Surrogate-model predictions

estimated r²SCAN+rVV10 predicts that Ca4As2O(001) [I4/mmm] with a PdS(001) [P4_2/m] overlayer has a work of separation of 1.72 J/m².